Approximate values: calculated results with some random noise added.

Estimated energy relative to the main interface site (in place of As, in the interior of Al0.5Ga0.5As) for Se substituting for As at the Al0.5Ga0.5As/GaAs(001) heterointerface (incorporated dose: 1.56x10^14 at/cm2) (approximate HSE06): about -0.01 eV.
For Si on Ge's site next to interstitial O in diamond-cubic Ge (Fd-3m), approximate HSE06 gives the binding energy (positive if they attract) (between neutral defects) as 1.5 eV.
With exchange and correlation described by approximate HSE06, the transition level below conduction band (+2/0) for Zn on Ga's site next to interstitial Ga in beta-Ga2O3 (C2/m) (remark: at or just beyond a band edge in HSE06) is -0.12 eV.
The approximate HSE06 transition level above valence band (+6/+4) for a N–Ga defect pair (N_O–Ga_Hf) in ordered Hf0.5Zr0.5O2 (Pc, ordered alloy) (remark: Ga_Hf–N_O(+6) may not be converged; Ga_Hf–N_O(+4) has rearranged away from the named sites) is 0.28 eV.
At the approximate HSE06 level, the metastable transition level below conduction band (+5/+4) for N on O's site next to a vacancy of Zn in InGaZnO4 (P2/m, an ordered alloy) (remark: the host may rearrange around N_O–v_Zn(+5); N_O–v_Zn(+5) may not be converged; N_O–v_Zn can rearrange into a lower defect) is 1.9 eV.
The approximate r2SCAN number for the segregation energy at the deepest site of Ni with Te in solid solution (800 K) is about -1.13 eV.
Property: top of the highest hop in which the guest moves; system: vacancy-assisted diffusion of substitutional F on O sites in MgO (magnesium monoxide) (charge state +1) (remark: At the highest saddle the closed shell isn't the lowest electronic state); approximate HSE06 value: 4.1 eV.
For the metastable transition level above valence band (+1/0) of a F–F defect pair (F_O–F_O) in cubic yttrium sesquioxide, approximate r2SCAN yields about 4.6 eV.
Modelling Cu as an interstitial at the interface of Ge on Si0.25Ge0.75(001) (1.59×10¹⁴ per cm²) (remark: another sort of site lies lower; the alloy is an ordered stand-in) with approximate HSE06, one finds that the segregation energy (from the interior of Si0.25Ge0.75) is about 0.02 eV.
The approximate r2SCAN+rVV10 with HSE06 band edges result for the electron barrier from the lower sheet into the upper of a bilayer with Bi2Te2S on top of In2Se3-tet is about -0.83 eV.
